Estimates for ideal, clean interfaces

## Y(0001) bonded to rhombohedral trifluoride-type AlF3(10−10)
estimated r²SCAN+rVV10 results
remark: this method failed a lab check: a work of adhesion's change between two substrates
W_sep: 1.83 J m-2

## Fddd TiSi2(010) on R-3m B13C2(0001)
estimated r²SCAN+rVV10 results
W_sep: 3.47 J m-2